Machine-learning estimates, not calculations

{"compound": "cubic GaAs(111)B/cubic GaP(111)A interface", "method": "ML-estimated r2SCAN+rVV10", "ideal work of separation (W_sep) [J/m^2]": 2.57}